# ML estimates for materials that may not exist (not simulated directly)

Calculations on a bilayer of Mn(OH)2 with ML-r2SCAN+rVV10 (remark: this method failed a lab check) yield an ideal work of separation of 0.568 J m⁻².
With ML-r2SCAN meta-GGA, we obtain for CaHfO [P-3m1] a predicted Eg of 0.00 eV.
Calculations on the (10-17) surface of (SeF6)(F2) [R-3, #148] with ML-r2SCAN+rVV10 yield an ionization potential of 9.94 eV.
With ML-r2SCANh, we obtain for Sr4Be2ZrSi3O14 [P21, #4] (remark: without LO-TO splitting) a highest phonon wavenumber at q = 0 (without LO–TO splitting) of 1083 cm^-1.
Calculations on melt-quenched amorphous Co69Mo12Cu4B15 (at.%) with ML-r2SCAN meta-GGA (remark: a learned potential made the glass; the modulus is about 15% above a fully relaxed glass's) yield a Young modulus of 174 GPa.
With ML-r2SCAN+rVV10 with HSE06 band edges, we obtain for post-perovskite CaPtO3(001) with an orthorhombic TiGe2(001) overlayer (remark: this method failed a lab check) a Schottky barrier height for electrons of 1.48 eV.
Calculations on CaMoSiO5 [C2/c, #15] with ML-r2SCAN+U yield a hole effective mass mp* of 1.35 mₑ.
With ML-HSE06 hybrid DFT, we obtain for K3MgNp2Rh9 [P-3m1] a predicted Eg of 0.00 eV.